Machine-learning estimates for known or invented materials (not simulated directly).

According to ML-r²SCAN+rVV10, a film of ThO₂ (110) (Fm3̄m) on Na₂PtO₂ (001) (Immm) (remark: this method failed a lab check) has a work of separation of 1.17 J/m².
At the ML-r²SCAN+rVV10 level, a film of NbB₂ (0001) (P6/mmm) on InP (110) (F4̄3m) (remark: this method failed a lab check) shows a work of separation of 3.08 J/m².
At the ML-r²SCAN+rVV10 level, P-3m1 MgBe2N2(0001) on R-3m Sb2Te3(0001) (remark: this method failed a lab check) shows a work of separation of 0.35 J/m².
At the ML-r²SCAN+rVV10 level, P63/mmc Ru(0001) on Fm-3m La(111) (remark: this method failed a lab check) shows a work of separation of 3.53 J/m².
According to ML-r²SCAN+rVV10, Pnma Ca2Si(011) on R-3c Al2O3(0001), fit 2 (remark: this method failed a lab check) has a work of separation of 2.20 J/m².
At the ML-r²SCAN+rVV10 level, a film of MnPt (101) (P4/mmm) on Ge (0001) (P6₃/mmc) (remark: this method failed a lab check) shows a work of separation of 2.50 J/m².
At the ML-r²SCAN+rVV10 level, a film of TiGe₂ (010) (Fddd) on PdTe₂ (0001) (P3̄m1) (remark: this method failed a lab check) shows a work of separation of 1.11 J/m².
According to ML-r²SCAN+rVV10, a film of BN (0001) (P6₃/mmc) on GaAs (100) (F4̄3m), coincidence cell 2 (remark: this method failed a lab check) has a work of separation of 0.34 J/m².
According to ML-r²SCAN+rVV10, Pnma Sb2Se3(100) on Pnma SrY2O4(001), fit 2 (remark: this method failed a lab check) has a work of separation of 0.55 J/m².
At the ML-r²SCAN+rVV10 level, a film of SrTiO₃ (100) (Pm3̄m) on Bi₂S₃ (100) (Pnma) (remark: this method failed a lab check) shows a work of separation of 0.54 J/m².
According to ML-r²SCAN+rVV10, a film of GaF₃ (011̄2) (R3̄c) on BaSnO₃ (110) (Pm3̄m) (remark: this method failed a lab check) has a work of separation of 1.98 J/m².
At the ML-r²SCAN+rVV10 level, a film of NbO (110) (Pm3̄m) on Sm₂O₂Se (011̄1) (P3̄m1) (remark: this method failed a lab check) shows a work of separation of 1.39 J/m².
According to ML-r²SCAN+rVV10, a film of NiAl (110) (Pm3̄m) on Cu (110) (Fm3̄m), coincidence cell 4 (remark: this method failed a lab check) has a work of separation of 3.18 J/m².
At the ML-r²SCAN+rVV10 level, a film of PtSi (101) (Pnma) on CdS (110) (F4̄3m) (remark: this method failed a lab check) shows a work of separation of 1.12 J/m².
At the ML-r²SCAN+rVV10 level, Pnma PtSi(011) on P-6m2 NbN(10-10) (remark: this method failed a lab check) shows a work of separation of 1.86 J/m².
At the ML-r²SCAN+rVV10 level, a film of MgSiAs₂ (001) (I4̄2d) on ZnSe (110) (F4̄3m) (remark: this method failed a lab check) shows a work of separation of 0.84 J/m².
According to ML-r²SCAN+rVV10, P-6m2 WC(11-20) on Fm-3m La(111) (remark: this method failed a lab check) has a work of separation of 3.49 J/m².
At the ML-r²SCAN+rVV10 level, a film of LaYO₃ (100) (Pnma) on CdSiAs₂ (110) (I4̄2d) (remark: this method failed a lab check) shows a work of separation of 1.41 J/m².
At the ML-r²SCAN+rVV10 level, Pmmn Cu3Sn(100) on P-3m1 MgBr2(0001) (remark: this method failed a lab check) shows a work of separation of 0.25 J/m².
According to ML-r²SCAN+rVV10, a film of GeTe (110) (Fm3̄m) on BiOF (001) (P4/nmm) (remark: this method failed a lab check) has a work of separation of 0.34 J/m².
At the ML-r²SCAN+rVV10 level, I4/mcm TlSe(110) on Imma MgB7(010) (remark: this method failed a lab check) shows a work of separation of 1.72 J/m².
At the ML-r²SCAN+rVV10 level, a film of IrO₂ (110) (P4₂/mnm) on CuS₂ (100) (Pa3̄) (remark: this method failed a lab check) shows a work of separation of 1.42 J/m².
According to ML-r²SCAN+rVV10, a film of Ti₆O (101̄0) (P3̄1c) on CaSe (100) (Fm3̄m) (remark: this method failed a lab check) has a work of separation of 1.31 J/m².
At the ML-r²SCAN+rVV10 level, a film of VFeSb (110) (F4̄3m) on CaGa₄O₇ (110) (C2/c) (remark: this method failed a lab check) shows a work of separation of 1.90 J/m².